formula  space group  case  theory  remark  result
film of TiAl₃ on ZnO(000-1)  -  -  ML-r2SCAN with HSE06 band edges  this method failed a lab check  electron barrier height -0.12 eV
ZnAg₂GeS₄  I-4, No. 82  point defect Sb_Ge, at the allowed chemical potentials that minimize its formation energy  ML-r2SCAN with HSE06 band edges  further charges may be stable  energy of defect formation with the Fermi level at the gap centre 0.90 eV
GaSbTe glass (atomic ratio Ga:Sb:Te = 40:25:35)  -  -  ML-r2SCAN+D3  a learned potential made the glass  predicted band gap excluding tail states 1.25 eV
ordered Sr₀.₅Ca₀.₅F₂  Cmc2₁, No. 36  -  ML-r2SCAN+rVV10  -  static dielectric constant κ 8.9
W₃Mo₃SnCr₃Gd  R-3m, No. 166  -  ML-DFT-r2SCAN  -  bulk modulus 188 GPa
Hf2TeS6  C2/m  Hf on Te's site, in the growth that favours it most  ML-r2SCAN with HSE06 band edges  further charges may be stable  energy of defect formation with the Fermi level at the gap centre -0.04 eV
Cd₃Ca₄Si₃O₁₃  C2/m, No. 12  -  ML-r2SCAN, quasi-harmonic to first order  -  average linear CTE at 300 K (r2SCAN) 9.0 ×10⁻⁶ K⁻¹
GaW₂Zr₄B₁₀  P-6m2, No. 187  -  ML-DFT-r2SCAN  -  plasma energy ħω_p 3.49 eV